Estimated by a model fitted to DFT

We ran surrogate HSE06 on the complex formed by Ti incorporated on the Zr sublattice and Ti incorporated on the Zr sublattice (Ti_Zr–Ti_Zr) in monoclinic zirconium oxide (remark: shallow levels aren't counted) and found that its E(0/+1) - E_VBM is 0.45 eV.
We ran estimated HSE06 on Be on C's site next to F on Si's site in 4H-SiC in P63mc (remark: shallow levels aren't counted) and found that its E_CBM - E(-2/-1) is 0.04 eV.
When the complex formed by a Li interstitial defect and a Cr interstitial defect (Li_i–Cr_i) in diamond cubic elemental silicon is calculated with ML-HSE06 (remark: shallow levels aren't counted), the E(+1/+2) - E_VBM is 0.63 eV.
We ran ML-HSE06 on the complex formed by a Li interstitial defect and I incorporated on the O sublattice (Li_i–I_O) in B4 zinc monoxide and found that its E_bind (positive = bound) for (I_O-Li_i)^+2 from I_O^+1 + Li_i^+1 is -0.27 eV.